Rough figures, taken from calculations and perturbed at random

monoclinic HfO2, substitutional C on the O sublattice paired with Mg replacing a Hf atom; approximate HSE06; pair binding energy at total charge -4 -1.5 eV